Predictions of a model fitted to DFT for materials that may not exist.

compound, space group, theory, spectral reflectance R(λ) at 450 nm [%]
GeTiN2, P63/mmc, ML-r²SCAN, 38.3
Lu4ZrZn, P4/mmm, ML-r²SCAN, 47.8
Pt2B, P42/mnm, ML-r²SCAN, 47.9
Mo3Zn2N, P4132, ML-r²SCAN, 53.3
Cu3ZrTe4, P-43m, ML-r2SCAN+rVV10, 35.3
Tb2Zr6Zn7Ir4Rh, R3m, ML-r²SCAN, 50.2
Ti3OsB, Cmcm, ML-r²SCAN, 51.9
Ta2Rh5Zn12, R-3m, ML-r²SCAN, 50.8
Mn2AuSb, F-43m, ML-r²SCAN, 48.9
Zn2BiPdO6, P21/c, ML-r²SCAN, 26.6
Ba8CuPdAu2, P1, ML-r²SCAN, 41.6
Mg2Ga2AgBiRu2, I-4, ML-r²SCAN, 46.4